formula & symmetry & system & theory & remark & transition level above valence band (0/-1) [eV] \\
\hline
Ag3NbS4 & P-43m & interstitial Nb & ML-HSE06 & further charges may be stable & 2.14 \\
Cd7Zr(BO3)6 & R-3 & Al on Zr's site & ML-HSE06 & further charges may be stable & 0.57 \\
Hf3TiO8 & P-43m & interstitial Ti & ML-HSE06 & further charges may be stable & 4.45 \\
Mo1 O7 Rh1 Ta1 & P6_3mc, No. 186 & N substitutional on O (NO) & ML-r2SCAN with HSE06 band edges & further charges may be stable & 1.30 \\
Mg3WN4 & Pmn21 & interstitial W & ML-r2SCAN with HSE06 band edges & further charges may be stable & 3.74 \\
ordered Mg0.25Zn0.75O & Cm, No. 8 & N substitutional on O (NO) & ML-r2SCAN with HSE06 band edges & further charges may be stable & 1.80 \\
Ga2 Ge1 Te1 & I-42d, No. 122 & Al substitutional on Ga (AlGa) & ML-r2SCAN+rVV10 with HSE06 band edges & further charges may be stable & 1.24 \\
As1 Sb1 Sn1 Zn1 & Cc, No. 9 & Ni substitutional on Zn (NiZn) & ML-DD-RSH-CAM & further charges may be stable & 0.35 \\
Ba1 Bi2 O4 & C2/m, No. 12 & Sn substitutional on Bi (SnBi) & ML-HSE06 & further charges may be stable & 2.07 \\
Cu2ZnSnS4 & Pmn21 & Cu on Zn's site & ML-DD-RSH-CAM & further charges may be stable & 0.78 \\
RaMg2Sb2 & P-3m1 & Li on Mg's site & ML-HSE06 & further charges may be stable & 0.03 \\
copper(II) tetracyanidoborate (CuB2C8N8) & C2/m, No. 12 & Cu vacancy (VCu) & ML-r2SCAN with HSE06 band edges & further charges may be stable & 2.61 \\
Ag2 Be1 Si1 Te4 & I-4, No. 82 & Ag vacancy (VAg) & ML-r2SCAN+rVV10 with HSE06 band edges & further charges may be stable & 0.04 \\
Ce4 S12 Si3 & R3c, No. 161 & S vacancy (VS) & ML-HSE06 & further charges may be stable & 2.42 \\
Ga1 S5 Sc1 Sr2 & Cmc2_1, No. 36 & Rh substitutional on Sc (RhSc) & ML-r2SCAN with HSE06 band edges & further charges may be stable & 1.90 \\
Cd1 N2 Si1 & Pna2_1, No. 33 & P substitutional on Si (PSi) & ML-HSE06 & further charges may be stable & 3.50 \\
antimony orthophosphate (SbPO4) & P2_1/m, No. 11 & Al substitutional on Sb (AlSb) & ML-DD-RSH-CAM & further charges may be stable & 5.02 \\
LiCaAsO4 & Cmcm & Li on Ca's site & ML-DD-RSH-CAM & further charges may be stable & 2.76 \\
As3 Sb1 Si2 Zn2 & C2, No. 5 & Tb substitutional on Zn (TbZn) & ML-r2SCAN with HSE06 band edges & further charges may be stable; 4f levels left out & 1.33 \\
strontium trisulfide (SrS3) & Aea2, No. 41 & Cl substitutional on S (ClS) & ML-r2SCAN+rVV10 with HSE06 band edges & further charges may be stable & 0.26 \\
ZnAlON & Pmc21 & Nd on Zn's site & ML-HSE06 & further charges may be stable; 4f levels left out & 3.63 \\
Ca5 Ga6 O14 & Cmc2_1, No. 36 & C substitutional on O (CO) & ML-HSE06 & further charges may be stable & 3.41 \\
aluminium(II) oxide (AlO) & P6_3/mmc, No. 194 & O vacancy (VO) & ML-r2SCAN with HSE06 band edges & further charges may be stable & 2.96 \\
Mo2Se3S & P3m1 & N on Se's site & ML-r2SCAN+rVV10 with HSE06 band edges & further charges may be stable & 0.26 \\
cobalt monogermanide (CoGe) & P2_13, No. 198 & Cr substitutional on Ge (CrGe) & ML-r2SCAN with HSE06 band edges & further charges may be stable & 0.48 \\
calcite-type nickelous carbonate & - & O vacancy (VO) & ML-r2SCAN with HSE06 band edges & further charges may be stable & 4.61 \\
ScSiTe3 & P-31m & N on Te's site & ML-r2SCAN+rVV10 with HSE06 band edges & further charges may be stable & 0.04 \\
Hf3 O8 Sn1 & P2, No. 3 & Al substitutional on Sn (AlSn) & ML-r2SCAN with HSE06 band edges & further charges may be stable & 1.43 \\
Cl2 S1 Zn1 & P1, No. 1 & Fe substitutional on Zn (FeZn) & ML-r2SCAN+rVV10 with HSE06 band edges & further charges may be stable & 3.12 \\
As2 Ca1 Se4 & Pc, No. 7 & N substitutional on Se (NSe) & ML-r2SCAN with HSE06 band edges & further charges may be stable & 0.18 \\
Ge1 O4 Ti1 & F-43m, No. 216 & O interstitial (O_i) & ML-r2SCAN with HSE06 band edges & further charges may be stable & 3.27 \\
Ga1 In1 O6 W1 & P-31c, No. 163 & W vacancy (VW) & ML-r2SCAN with HSE06 band edges & further charges may be stable & 2.09 \\